# A fitted model's guesses for materials that may not exist (not first-principles results)

melt-quenched amorphous gallium strontium oxynitride (Sr/(Ga+Sr) = 0.35, N/(N+O) = 0.32) by an ML model of a learned potential -> density 4.37 g/cm³
TlHF₂ in Pa3̄, cubic by ML-DFT-r2SCAN -> predicted band gap 4.23 eV
Hf₂Ti₃Sn₂Ge₃O₂₀ in C2/c, monoclinic by ML-DFT-HSE06 -> static dielectric constant 26.5
Ba3Y2Si3O12 in Ia-3d by ML-r2SCAN0 -> predicted band gap 6.57 eV
BiSc₀.₂₅Lu₀.₇₅O₃/LaAlO₃ heterojunction, (001) orientation, at the in-plane lattice constant of NdGaO₃ by an ML model of a dielectric-dependent hybrid + SOC (remark: this method failed a lab check) -> hole barrier from the first layer into the second 1.15 eV
Sr₃AgN in Pnma, orthorhombic by ML-DFT-r2SCAN -> shear modulus 18.2 GPa
Mo(110) on Li2O(110) (antifluorite structure) by ML-r2SCAN+rVV10 (remark: this method failed a lab check) -> work of separation 1.46 J/m²
Zr₄VSi₃ in P3̄1m, trigonal, (101̄1)-oriented surface by ML-DFT-r2SCAN -> work function 3.49 eV
ZrW₁₇S₃₆ in P6̄m2, hexagonal, (0001)-oriented surface by ML-r2SCAN+rVV10 -> surface energy 0.16 J/m²
BiCdO2Cl in P21/m, Cl and Cd on each other's sites, charge: 0 by ML-DFT-r2SCAN -> energy to exchange two nearby atoms 3.82 eV
Ni₂In₃(0001) (P3̄m1)/Al₄C₃(0001) (R3̄m) interface by ML-r2SCAN+rVV10 (remark: this method failed a lab check) -> work of separation 0.93 J/m²
Hg2Cd3SeS4 in I-4m2, Ge on S's site, in the growth that favours it most by ML-r2SCAN with HSE06 band edges (remark: further charges may be stable) -> formation energy with Fermi level in mid gap 2.14 eV
melt-quenched amorphous Hf₀.₅₉Al₀.₂₂Zr₀.₁₉O₁.₈₉ by ML-r2SCAN+rVV10 (remark: a learned potential made the glass) -> density 7.64 g/cm³
C₁₄H₁₈Cl₂B₂Pd in P1̄, triclinic by ML-r2SCAN+rVV10 -> bulk modulus 11.2 GPa
GaAs/GaP₀.₈₁₂₅As₀.₁₈₇₅ heterojunction, (110) orientation, at the in-plane lattice constant of Ge by ML-HSE06 + SOC (remark: this method failed a lab check) -> hole barrier from the first layer into the second 0.26 eV
crystalline Nb₃Cu/a-HfO₂ gate stack by ML-DFT-r2SCAN (remark: a learned potential made the glass; this method failed a lab check) -> effective work function 3.81 eV
Ba₂CuSn₆ in Amm2, orthorhombic by ML-DFT-r2SCAN -> shear modulus 25.1 GPa
ScFe₃Sn₄ in P4/mmm, tetragonal, (1 0 2)-oriented surface by ML-DFT-r2SCAN -> work function 4.22 eV
SbGdO₃ in P2₁/c, monoclinic by ML-r2SCAN+D4 (remark: without LO-TO splitting) -> highest zone-center phonon frequency 717 cm⁻¹
amorphous Te51Hf33Nb16 oxide by ML-r2SCAN+rVV10 (remark: a learned potential made the glass) -> density 6.27 g/cm³
Mg2TeS in P-4m2, Mg migration by the vacancy mechanism, charge: 2, path: the easiest by ML-r2SCAN+rVV10 on a learned potential's paths -> migration barrier 0.62 eV
C11H17Br2InN4OS in P-1 by ML-r2SCAN+rVV10 -> mean electron effective mass 6.8 electron masses
ZnHfO₃ in R3c, rhombohedral, Znᵢ diffusion, ion charge: 2, path: the easiest by ML-r2SCAN on a learned potential's paths -> migration barrier 1.09 eV
Y₃CuSiSe₇ in P6₃, hexagonal, missing copper atom by ML-DFT-HSE06 (remark: further charges may be stable) -> transition level above valence band (0/-1) 0.19 eV